Throughout this document, values are a machine-learned model's estimates of what the named functional would produce, not calculations or measurements. Some random noise has been added.

In surrogate HSE06, the interstitial trapping energy (energy before capture minus energy after, neutral charge states throughout) associated with one Hf atom in an interstitial position added to a vacancy with two Sn on neighbouring lattice sites in germanium is 2.4 eV.
In the case of ZrSiO4 (I41/amd) containing a vacancy left by a missing Si atom and the Li-on-Si substitution as nearest neighbours, the binding energy (separated minus paired, all defects neutral) from surrogate HSE06 is 3.03 eV.
Next is an interface between Pd2Ga and Si(110) containing the Al_Si substitutional defect (remark: an idealized interface), where surrogate r2SCAN puts the segregation energy (final minus initial energy as the dopant leaves the semiconductor interior for the best interface site) at -1.1 eV.
Property: binding energy; system: Sb substituting for O paired with Nb occupying one Zn site at nearest-neighbour distance in wurtzite ZnO (remark: all defects neutral); surrogate HSE06 value: about 1.8 eV.
[surrogate r2SCAN] The solute segregation energy (energy with the dopant at its preferred interface site less that with it in the semiconductor) for Be occupying one Ge site in the interfacial region of PdIn/Ge(001) (remark: an idealized interface) is about -0.8 eV.
For the P3V complex in silicon with the Cr interstitial attached (remark: all defects neutral), the surrogate HSE06 interstitial-to-cluster binding energy is about 2.58 eV.
For a layer of Ni(001) on a substrate of rock salt-type SrO(001) with O at 0.33 monolayer coverage sandwiched between them (remark: not checked against measurements), the relaxed work of separation at the surrogate r2SCAN level of theory is 0.3 J/m².
The surrogate HSE06 attachment energy (one extra neutral interstitial joining a neutral cluster, positive if bound) for the complex formed when Au at an interstitial site joins a complex of one vacancy and two In on adjoining lattice sites in Si is 4.1 eV.
The predicted defect binding energy (pair and separate parts all uncharged, positive means bound) for a defect pair in SiGe with substitutional C on the Si site next to one Ni atom in an interstitial position, using surrogate HSE06, is 0.1 eV.
The surrogate r2SCAN bulk-to-interface transfer energy (dopant energy at the best interface site minus that in the semiconductor) for substitutional P at the interface of YSi on Ge(110) (remark: an idealized interface) is -1.0 eV.
System: an extra Pd atom between lattice sites and the Cu_i defect in adjacent positions in the Ge (Fd-3m) lattice; functional: surrogate HSE06; neutral-state binding energy: 0.7 eV.
Checked the surrogate HSE06 neutral binding energy (referenced to the two isolated neutral defects, positive if pairing is favoured) for a single Au atom replacing Si as a nearest neighbour of Zr occupying one Si site in SiGe and got 0.7 eV.
For C substituting for Si at the buried interface of NbCrN-covered Si(001) (remark: an idealized interface), we find the surrogate r2SCAN bulk-to-interface transfer energy (dopant energy at the best interface site minus that in the semiconductor) to be -0.71 eV.
Within surrogate HSE06, the pairing energy (isolated neutral defects minus neutral pair, positive if bound) for the H_O substitutional defect and the Fe_Si substitutional defect on neighbouring sites in α-quartz SiO2 comes to about 2.5 eV.
